formula, space group, method, result
Ca16Co5Cu2Ir2, C2/m, ML-DFT-r2SCAN, bare plasma frequency ωpl 1.79 eV
Y12Pd5Bi, Immm, ML-DFT-r2SCAN, bare plasma frequency ωpl 1.54 eV
Zr9Mo4Rh, P63/mmc, "ML-r2SCAN, from the Fermi surface", mean plasma frequency 1.95 eV
MgRu3, P-3m1, ML-DFT-r2SCAN, bare plasma frequency ωpl 5.50 eV
Mg12In3IrPd7, C2/m, ML-DFT-r2SCAN, bare plasma frequency ωpl 5.00 eV
Pd2Cu3Au, P4/mmm, ML-DFT-r2SCAN, bare plasma frequency ωpl 6.27 eV
Fe2Ni6Cu, C2/m, ML-DFT-r2SCAN, bare plasma frequency ωpl 5.77 eV
Ca3LaY9Pd6, P4/mbm, ML-DFT-r2SCAN, bare plasma frequency ωpl 1.93 eV